Estimated by a model fitted to DFT

## beta-Si3N4 [P63/m], complex of substitutional Y on the Si sublattice and a vacant N site
ML-predicted HSE06 results
energy released by the reaction Y_Si(-1) + v_N(+1) → Y_Si–v_N(0): 2.72 eV

## zinc-blende InP, complex of Sb substituting for In and Te at a site normally held by P at nearest-neighbour separation
estimated HSE06 results
neutral binding energy: -0.09 eV

## anatase TiO2 [I41/amd], C occupying one Ti site in the first coordination shell of Se on the O sublattice
ML-predicted HSE06 results
neutral binding energy: 1.39 eV

## InGaZnO4 [P2/m], N on O's site next to Re on Zn's site, an ordered alloy
surrogate HSE06 results
binding energy (attraction positive) for N_O(0) + Re_Zn(+2) → N_O–Re_Zn(+2): 1.37 eV

## 2H-MoS2 [P63/mmc], Mg on Mo's site next to a vacancy of Mo
ML-HSE06 results
stabilization energy of the pair in Mg_Mo(-1) + v_Mo(-1) → Mg_Mo–v_Mo(-2): 1.46 eV

## α-quartz SiO2, complex of P substituting for O and a Si vacancy
ML-HSE06 results
binding energy of the +1 complex: 8.31 eV

## 4H-SiC [P63mc], 1NN complex of Cl on the C sublattice with the Ca_Si substitutional defect
surrogate HSE06 results
binding energy evaluated at mid-gap: 3.79 eV

## beta-Ga2O3 [C2/m], Mo_Ga-Cl_i complex
ML-estimated HSE06 results
binding energy (positive if they attract) (between neutral defects): 0.71 eV

## HfZrO4 [Pc], Ag at a site normally held by Hf and the N-on-O substitution side by side, an ordered alloy
ML-predicted HSE06 results
complex binding energy, Ag_Hf(-1) + N_O(+5) → Ag_Hf–N_O(+4): 3.17 eV

## diamond cubic silicon, complex of C at a substitutional site and interstitial vanadium
estimated HSE06 results
association energy for Fermi energy at mid-gap (energy cost of separating the pair): 0.08 eV

## cubic Y2O3 [Ia-3], As on O's site next to Ca on Y's site
estimated HSE06 results
reaction energy gain for As_O(+5) + Ca_Y(0) → As_O–Ca_Y(+5): 1.78 eV

## monoclinic ZrO2 [P21/c], one Y atom in place of a host Zr atom paired with Se substituting for O at nearest-neighbour distance
ML-predicted HSE06 results
pair binding energy (Se_O(+4) + Y_Zr(-1) → Se_O–Y_Zr(+3)): 1.11 eV

## wurtzite AlN, Sc at a site normally held by Al paired with Be on the Al sublattice at nearest-neighbour distance
surrogate HSE06 results
binding energy (positive if they attract) (Be_Al(-1) + Sc_Al(0) → Be_Al–Sc_Al(-1)): 0.1 eV

## rhombohedral LaAlO3, substitutional F on the O sublattice paired with S replacing an O atom
ML-estimated HSE06 results
binding energy at E_F = the conduction band's bottom: 0.19 eV

## m-HfO2, Ta on Hf's site next to interstitial Cu
estimated HSE06 results
complex binding energy for total charge -1: 0.52 eV

## tetragonal SrTiO3, In occupying one Sr site in the first coordination shell of the Sc-on-Ti substitution
ML-HSE06 results
binding energy (positive if they attract) (Fermi level at mid-gap): 0 eV

## 2H-WSe2 [P63/mmc], single Ti atom replacing W and one Te atom in place of a host Se atom side by side
ML-predicted HSE06 results
pair binding energy (Te_Se(0) + Ti_W(-2) → Te_Se–Ti_W(-2)): 0 eV

## wurtzite GaN [P63mc], one Re atom in place of a host Ga atom adjacent to interstitial F
ML-HSE06 results
binding energy (positive if they attract) (Re_Ga(+1) + F_i(-1) → Re_Ga–F_i(0)): 0.91 eV

## rock-salt MgO, phosphorus on the oxygen site next to titanium at a magnesium site
surrogate HSE06 results
fixed-charge binding energy for P_O(0) + Ti_Mg(+2) → P_O–Ti_Mg(+2): 0.79 eV

## bulk hexagonal BN, zirconium replacing a boron atom paired with a sodium interstitial
ML-predicted HSE06 results
binding energy of the pair in charge state 0: 2.42 eV

## hexagonal La2O3, Al at a site normally held by La in the first coordination shell of C substituting for La
ML-HSE06 results
binding energy (positive if they attract) (Fermi level at mid-gap): 0.58 eV

## diamond, Cl_i-K_i complex
ML-HSE06 results
energy gain upon Cl_i(0) + K_i(+1) → Cl_i–K_i(+1): 0.9 eV

## bixbyite In2O3, C replacing an O atom paired with an extra, interstitial O atom
estimated HSE06 results
fixed-charge binding energy for C_O(+4) + O_i(0) → C_O–O_i(+4): 3.01 eV

## zinc-blende ZnSe, C substituting for Se paired with a La_Zn substitution
surrogate HSE06 results
binding energy in the neutral charge state: 2.82 eV